# A fitted model's guesses for possibly hypothetical materials (not calculations)

compound	symmetry	case	functional	result
ordered Hg0.5Cd0.5Te	R3m, No. 160	-	ML-r²SCAN	isotopically pure average lattice thermal conductivity at room temperature (r2SCAN, BTE) 1.25 W/m-K
InNaK2As2	Ibam, No. 72	temperature: 300	ML-r2SCAN+rVV10	isotopically pure average lattice thermal conductivity at room temperature (r2SCAN, BTE) 1.61 W/m-K
NaLiSi2O5	P-3m1	temperature: 300	ML-r²SCAN	isotopically pure average lattice thermal conductivity at room temperature (r2SCAN, BTE) 6.0 W/m-K
ZrScLuCaS6	C2, No. 5	-	ML-r2SCAN+rVV10	isotopically pure average lattice thermal conductivity at room temperature (r2SCAN, BTE) 3.5 W/m-K
PdCoMn2F11	I-42m, No. 121	at 300 K	ML-r2SCAN+U	isotopically pure lattice thermal conductivity 2.57 W/m-K
SrY2Se4	Cmcm	at 300 K	ML-r2SCAN+rVV10	isotopically pure lattice thermal conductivity 2.28 W/m-K
FeAc2O5	Pnma, No. 62	at 300 K	ML-r2SCAN+U	isotopically pure lattice thermal conductivity 2.47 W/m-K
PdGe2Se4	P4/nnc, No. 126	at 300 K	ML-r2SCAN+rVV10	isotopically pure lattice thermal conductivity 4.9 W/m-K
V3GaMoSe8	R3m, No. 160	at 300 K	ML-r²SCAN	isotopically pure lattice thermal conductivity 7.3 W/m-K
MnC4H4O4·4H2O	P-1	at 300 K	ML-r2SCAN+U	isotopically pure lattice thermal conductivity 1.73 W/m-K
Ba2AcBiO6	P21/c	-	ML-r²SCAN	isotopically pure average lattice thermal conductivity at room temperature (r2SCAN, BTE) 1.42 W/m-K
ZrAgBaF7	Pnma, No. 62	temperature: 300	ML-r²SCAN	isotopically pure average lattice thermal conductivity at room temperature (r2SCAN, BTE) 0.84 W/m-K
BiGdSr2O6	P21/c, No. 14	at 300 K	ML-r²SCAN	isotopically pure lattice thermal conductivity 2.82 W/m-K
IrSr3O6	R-3, No. 148	-	ML-r²SCAN	isotopically pure average lattice thermal conductivity at room temperature (r2SCAN, BTE) 5.8 W/m-K
TaSnAlO6	P2/m, No. 10	-	ML-r2SCAN+rVV10	isotopically pure average lattice thermal conductivity at room temperature (r2SCAN, BTE) 14.8 W/m-K
VTa2N5	Amm2, No. 38	-	ML-r2SCAN+rVV10	isotopically pure average lattice thermal conductivity at room temperature (r2SCAN, BTE) 14.2 W/m-K